Estimated by a model fitted to DFT

1. cubic Cs<sub>2</sub>SnCl<sub>6</sub>(111) on a rhombohedral Bi<sub>2</sub>Se<sub>3</sub>(0001) substrate: surrogate r2SCAN+rVV10 work of separation 0.21 J/m²
2. cubic ZrIr<sub>3</sub>(100) on a cubic LaRu<sub>2</sub>(100) substrate: surrogate r2SCAN+rVV10 work of separation 4.75 J/m²
3. Cmcm CaTi2O4(001) on P-1 Mg2V2O7(001): surrogate r2SCAN+rVV10 (remark: this method failed a lab check: work of separation) work of separation 2 J/m²
4. P21/c TlAsS2(001) on P-3m1 MgBe2N2(10-11): surrogate r2SCAN+rVV10 work of separation 0.49 J/m²
5. R-3c AlF3(01-12) on P42/ncm AuI(001): surrogate r2SCAN+rVV10 work of separation 0.2 J/m²
6. hexagonal ScB<sub>2</sub>(10-11) on a cubic TmAu(110) substrate: surrogate r2SCAN+rVV10 work of separation 2.53 J/m²
7. Fm-3m LuN(100) on F-43m BP(110): surrogate r2SCAN+rVV10 work of separation 0.93 J/m²
8. P63/mmc NiSb(10-10) on Pnnm PtGe2(101): surrogate r2SCAN+rVV10 work of separation 1.34 J/m²